Neural-network predictions for materials that may not exist (not simulated directly):

Calculations on manganese metasilicate [Pnma] with ML-HSE06 yield an electronic contribution to the dielectric constant of 3.66.
With ML-r²SCAN+rVV10, we obtain for Hg2TlI [I4/mmm] a Drude plasma energy ħΩ_p of 2.65 eV.